Estimates, from a fitted model

# ML-estimated E_g [eV]; ML-estimated static dielectric constant; ML-estimated enthalpy of formation [eV atom⁻¹]; ML-estimated shear modulus [GPa]; ML-estimated thermal conductivity k [W m⁻¹ K⁻¹]
In2.85Ga0.15CuP2S2 | 1.17, 12, -0.48, 29, 4.56
LiNiP₀.₂₃As₀.₇₇O₄ | 4.29, 7.9, -1.85, 57, 3.53
tetragonal NdSnAgO₄ (space group I4̄) | 2.86, 16, -2.23, 45, 2.13
Ba6SbAs3Se12 (space group P21/c) | 1.62, 14, -1.36, 16, 0.59
Nd₄TePtW₂O₁₆ | 2.72, 18, -2.68, 57, 1.57
KRb₂Ta₃Te₃O₁₅ | 3.81, 31, -2.23, 33, 1.27
TlSnAsS₄ | 1.88, 24, -0.38, 11, 0.75
NaCdSb₀.₉₈P₀.₀₂ | 0.49, 23, -0.37, 14, 0.99
Ga₁.₈₅O₃Si₀.₁₅ | 5.14, 12, -2.32, 73, 5.1
Ag₀.₆₃₅In₀.₁₅₅Ga₀.₄₆₅Ge₀.₃₇₅Se₂ | 1.84, 11, -0.47, 18, 0.56
Ho2Si4Pb6O17 | 3.77, 24, -2.48, 38, 1.28
Na₀.₇Cs₀.₃GdCl₄ | 5.75, 6.8, -2.50, 11, 1.09
CeIn2.94Y0.06S6 | 1.10, 21, -1.19, 27, 1.03
Ca₃La₄Ti₅O₁₉ | 3.69, 67, -3.56, 76, 1.71
CaCd3Ge4O12 | 4.02, 14, -1.98, 51, 2.57
Na₃Mn₀.₂₈Mg₀.₇₂PCO₇ | 5.04, 7.0, -2.37, 32, 1.86
Gd₁.₉₉Y₀.₀₁O₃ | 5.43, 14, -3.79, 58, 4.87
Pb₀.₄Ca₀.₃Sr₀.₃W₀.₆Mo₀.₄O₄ | 3.62, 15, -2.37, 32, 1.71
Ba6Ta3Ga5O21 | 4.26, 18, -2.98, 60, 2.20
LiAlS₂.₉₂Cl₄Se₀.₀₈O₆ | 4.06, 5.1, -1.48, 8, 1.64
KGa0.1Al0.9Sn2Se6 | 2.06, 12, -0.78, 12, 0.62
Ag₂Ge₀.₉₉Sn₀.₀₁Te₃ | 0.22, 16, -0.10, 11, 0.462
InAg₀.₉₅Cu₀.₀₅S₂ | 1.85, 9, -0.53, 16, 1.29
Sr₂HfSe₂S₂ | 1.64, 25, -2.08, 30, 1.18
SrN₁.₈Cl₀.₂O₆ | 4.81, 5.7, -1.12, 12, 1.79
In₄Ge₃Sb₃As₃ | 0.37, 20, -0.10, 22, 2.68
CaNi2O3 | 2.72, 11, -1.90, 73, 7.5
Si0.7I0.3 | 1.48, 10, -0.17, 17, 4.64
orthorhombic NdSi₃N₅ (space group P2₁2₁2₁) | 4.27, 13, -1.44, 100, 7.8
Mg₂NBr | 3.70, 13, -1.28, 54, 4.70
AgSb5S8 | 1.48, 61, -0.27, 15, 0.92
Ba₂MgCrO₆ | 1.57, 16, -2.71, 62, 3.30